Zn0.1875Cd0.5625Mg0.25S0.9375Te0.0625/Al0.75Ga0.25As0.5625Sb0.4375 on InP(110) was studied in ML-HSE06 + spin-orbit coupling (remark: this method failed a lab check), where its valence band discontinuity ΔE_v (positive if higher in Zn0.1875Cd0.5625Mg0.25S0.9375Te0.0625) equals -1.43 eV.
non-crystalline Si0.08Se0.59S0.33 was studied in an ML model of a learned potential, where its mass per unit volume equals 3.17 g/cm³.
a Rh3W gate electrode on a-Al2O3 was studied in ML-r2SCAN (remark: a learned potential made the glass; this method failed a lab check), where its effective workfunction Φ_eff equals 4.62 eV.
Within ML-r2SCAN+rVV10, a rhombohedral B(11-20)/cubic V3Ge(111) stack (remark: this method failed a lab check) is found to have an interface separation energy of 4.85 J m-2.
A (001) slab of TiHgSb (titanium mercury antimonide) in I4/mmm, No. 139 was studied in ML-r2SCAN, where its E_ad of H using r²SCAN equals 0.37 eV.
Within ML-r2SCAN, a (10-12) slab of Ru-In-Bi compound Ru3In2Bi in P-3m1, No. 164 is found to have a work function of 4.46 eV.
amorphous Sn22Ga24Te36Se18 was studied in ML-r2SCAN+rVV10 (remark: a learned potential made the glass), where its density (d) equals 5.46 g/cm³.
Within ML-r2SCAN, K5Ba3Bi4Hf4O24 in P-42m, No. 111 is found to have a bulk modulus of 146 GPa.
Within ML-HSE06 + spin-orbit coupling, the GaSb/InAlAs (43.75% In) interface (substrate: InAs0.025P0.975(110)) (remark: this method failed a lab check) is found to have a conduction band discontinuity ΔE_c (positive if higher in In0.4375Al0.5625As) of -0.17 eV.
Within ML-HSE06, SrSi2Ni6Ge6 in Amm2, No. 38 is found to have a predicted band-gap energy of 0.00 eV.
Within ML-r2SCAN, Ba2Pt3AgSb4 (barium platinum silver antimonide) in P-4m2, No. 115 is found to have a plasma energy ħω_p of 3.89 eV.
A (001) slab of Y-Pd-Au compound Y3Pd7Au2 in P2/m, No. 10 was studied in ML-r2SCAN, where its γ_surf equals 1.32 J m-2.
Within ML-r2SCAN, SrCaSb (strontium calcium antimonide) in I4/mmm, No. 139 is found to have a bulk modulus of 35.8 GPa.
Within ML-r2SCAN, Zr6Zn6Pd3Rh5 in P-1 is found to have a bulk modulus of 152 GPa.
Within ML-RPBE, the (101) surface of Y6IrCu5 in Cmmm is found to have a DFT-RPBE adsorption energy E_ads of Cl of -2.60 eV.
Within ML-HSE06, BaSrCdSbP in Cmc21 is found to have a predicted band-gap energy of 1.04 eV.
Within ML-vdW-DF-cx, Y2GaSe4 (yttrium gallium selenide) in R-3m, No. 166 is found to have a formation energy per atom of -1.40 eV/atom.
non-crystalline La0.51Zr0.31Te0.18O1.745 was studied in ML-r2SCAN with HSE06's shift (remark: a learned potential made the glass; this method failed a lab check), where its predicted Tauc-plot optical bandgap equals 4.12 eV.
Within ML-HSE06 + spin-orbit coupling, the In0.125Al0.25Ga0.625As/Hg0.4375Zn0.5Mg0.0625Se0.8125Te0.1875 interface (substrate: GaAs0.4375Sb0.5625(001)) (remark: this method failed a lab check) is found to have a valence band discontinuity ΔE_v (positive if higher in In0.125Al0.25Ga0.625As) of 0.33 eV.
Within ML-r2SCAN+rVV10 with HSE06 band edges, an O-on-vanadium antisite defect in VTc2O9 (vanadium technetium oxide) in Cmc21, No. 36 (under the most favorable growth conditions for the defect) (remark: further charges may be stable) is found to have a defect formation energy at mid-gap of 3.91 eV.
Y6CoAs2 (yttrium cobalt arsenide) in Imm2, No. 44 was studied in ML-r2SCAN, where its bulk modulus equals 64 GPa.
Within ML-r2SCAN+U+rVV10, Rb2Nb6VCl18 (rubidium niobium vanadium chloride) in R-3, No. 148 is found to have a predicted band-gap energy of 0.94 eV.
A (001) slab of RbTlBr4 (rubidium thallium bromide) in I41/a, No. 88 was studied in ML-r2SCAN+rVV10, where its IP equals 7.34 eV.
Within ML-r2SCAN+D3, non-crystalline Ge0.03As0.56Te0.36S0.05 (remark: a learned potential made the glass) is found to have a per-atom formation energy of 0.10 eV/atom.
Interstitial Sn in Sr2Sn3O8 (strontium tin oxide) in C2/m, No. 12 was studied in ML-DD-RSH-CAM (remark: further charges may be stable), where its transition level ε(+/0) measured from the VBM equals 5.32 eV.
Within ML-r2SCAN, a (10-2) slab of Ba2SbSi in P21/m, No. 11 is found to have a work function of 2.27 eV.
Within an ML model of a dielectric-dependent hybrid + spin-orbit coupling, the La0.5Bi0.5LuO3/KTaO3 interface (substrate: PbTiO3(001)) (remark: this method failed a lab check) is found to have a conduction band discontinuity ΔE_c (positive if higher in KTaO3) of -1.31 eV.
bilayer Mn2GaS3 was studied in ML-r2SCAN+rVV10 (remark: this method failed a lab check), where its separation work equals 0.333 J m-2.
Within an ML model of a learned potential, non-crystalline tantalum silicon yttrium oxynitride (Si/(Ta+Si+Y) = 0.31, Y/(Ta+Si+Y) = 0.13, N/(N+O) = 0.24) is found to have a mass per unit volume of 5.91 g/cm³.
Within ML-r2SCAN, the Ga_Pt–Pt_Ga double antisite in Pt-Ga compound Pt2Ga5 in C2/m, No. 12 (charge: 0) is found to have a formation energy of a close antisite pair of 1.23 eV.
Within ML-r2SCAN, amorphous Ge36Sb27P37 (remark: a learned potential made the glass) is found to have a total dielectric constant (electronic + ionic) of 26.3.
a-Al0.47Zr0.32Ta0.21 was studied in ML-r2SCAN (remark: a learned potential made the glass), where its density (d) equals 7.16 g/cm³.